# Predictions of a model fitted to DFT for possibly hypothetical materials (not simulated directly)

According to ML-r2SCAN+rVV10, Rb₆Ba₂Na₃US₉ (space group P-6m2, No. 187) has an average electron effective mass of 6.0 mₑ.
According to ML-r²SCAN, the germanium(001)/Pt$_3$Si interface has an interfacial energy γ of 0.08 J m⁻².
At the ML-r2SCAN+rVV10 with HSE06 band edges level, lanthanum oxyorthosilicate (100) contacted by technetium(0001) (remark: this method failed a lab check) shows an n-type Schottky barrier of 2.30 eV.
According to ML-r²SCAN, Y3Al2Ga (space group P4/mmm) has a rigidity modulus of 35.6 GPa.